Output of a DFT surrogate for materials that may not exist.

With ML-DFT (r2SCAN), we obtain for a V gate electrode on HfSiO4 (remark: a learned potential made the glass) a unrelaxed work of separation of 2.5 J/m².
Calculations on amorphous As60Ga40 with ML-r²SCAN+D3 (remark: a learned potential made the glass) yield a formation energy of -0.4 eV/atom.
Calculations on Mn15ZnO16 (P4/mmm, no. 123) with ML-DFT (r2SCAN) yield a static dielectric constant of 17.
Calculations on a crystalline Ta3NbC4 gate electrode on Al2O3 with ML-DFT (r2SCAN) (remark: a learned potential made the glass) yield a unrelaxed work of separation of 1.3 J/m².
Calculations on CsAlSi2N4 (I-4, no. 82) with ML-DFT (r2SCAN) yield a bulk modulus of 174 GPa.
With ML-DFT (r2SCAN), we obtain for a neutral N vacancy in TcTaN2 (P63/mmc) (N-rich) a formation energy of 1.3 eV.
Calculations on Si4Ga2In3 (Pmma, no. 51) with ML-DFT (r2SCAN) yield a formation energy of 0.1 eV per atom.
With ML-r²SCAN+rVV10 with HSE06 band edges, we obtain for tetragonal Zr3GeO8(101) contacted by MAX-phase Ti2AlN(0001) (remark: this method failed a lab check) an electron barrier of 0.8 eV.